A machine-learned model estimated all of the following values to approximate the stated functional; they are not calculations or measurements. Some random noise has been added.

Applied to the product of the Na_i defect falling into a vacancy left by a missing B atom in bulk hexagonal BN, estimated HSE06 gives the pair binding energy (neutral charge states, negative if unbound) as 5.79 eV.
[estimated HSE06] The pair stabilization energy (energy saved by combining two neutral defects into a neutral complex) for the Ti_Ge substitutional defect directly beside Nb at a site normally held by Ge in germanium is 0.58 eV.
Turning to a single Fe interstitial and one Au atom in an interstitial position in adjacent positions in the germanium lattice (remark: all defects neutral), the estimated HSE06 pairwise binding energy amounts to 0.65 eV.
The relaxed separation work (lower of the values for leaving the impurity on the film or on the substrate) obtained with estimated r2SCAN for HfO2(111) (baddeleyite structure) coated with Pd(001), with an amount of O equivalent to 1/3 ML at the boundary (remark: not checked against measurements) is 0.8 J/m2.
With exchange and correlation described by estimated r2SCAN, the work of separation for the Ta(110)/δ-MoN-type MoN(10-10) stack with 0.56 ML of C between the layers (remark: not checked against measurements) is 1.9 J/m².
The estimated HSE06 value of the binding energy (drop in energy from two distant neutral defects to one neutral pair) for a complex of the Na adatom and the Bi-on-Se substitution at nearest-neighbour separation in monolayer MoSe2 is 1.4 eV.
Going by estimated r2SCAN+rVV10, the work of separation (relaxed, with the impurity staying on whichever surface gives the lower energy) for Au(111) on YOF(0001) (rhombohedral oxyfluoride structure) with B at a dose of 4.0e14 cm^-2 where the two meet (remark: this method failed a lab check: a work of adhesion's change between two substrates) should be 0.55 J/m².
The estimated HSE06 prediction for the association energy (energy released on pairing, with all species neutral) of the Ta_Si substitutional defect as a nearest neighbour of Cl occupying one O site in zircon, ZrSiO4 is 1.05 eV.
The segregation energy (negative when the best interface site is more stable than a site inside the semiconductor) obtained with estimated r2SCAN for Ga occupying one Si site located at the Si(001)/Hf5Ge3 boundary (remark: an idealized interface) is -1.4 eV.
The entry for the nearest-neighbour configuration of the Ru_i defect and Mo at an interstitial site in HfSiO4 (I41/amd) records the estimated HSE06 neutral-pair binding energy (positive when the pair is more stable than its separate neutral parts) as 1.33 eV.
When an extra Na atom between lattice sites immediately neighbouring one Ag atom in an interstitial position in germanium is treated with estimated HSE06, the neutral complex binding energy is about 0.9 eV.
Based on estimated HSE06, the incremental interstitial binding energy for a single Nb interstitial held at a vacancy decorated with one Zn on adjacent substitutional sites in Si (remark: all defects neutral) is estimated at 2.42 eV.
In the case of the Ni(111)/VN(110) (rock salt structure) interface with C at 8.4 atoms per nm² (remark: this method has passed no lab check, and failed one on pairs that react), the relaxed film-substrate work of separation from estimated r2SCAN+rVV10 is 3.9 J/m2.
Property: work of separation (relaxed separated slabs minus the joined interface, per unit area, with the impurity on its preferred side); system: the Cu(001)/fluorite-type CaF2(111) stack with 10.5 atoms of O per square nanometre between the layers (remark: this method failed a lab check: a work of adhesion's change between two substrates); estimated r2SCAN+rVV10 value: 0.3 J/m2.
For the Sc_i defect located at the Si(001)/CaGe (CrB type) boundary (remark: an idealized interface), we find the estimated r2SCAN best-site segregation energy (interface minus semiconductor interior) to be -1.4 eV.
For the Pt2Ge/Si(111) heterointerface hosting substitutional Te on the Si site (remark: an idealized interface), the interfacial segregation energy expected from estimated r2SCAN is -1.6 eV.
Within the estimated r2SCAN approximation, the energy of segregation (dopant at the optimal interface site minus dopant in the semiconductor) for an interface between NbB and Ge(111) containing a substitutional Zn atom (remark: an idealized interface) takes the value -1.0 eV.
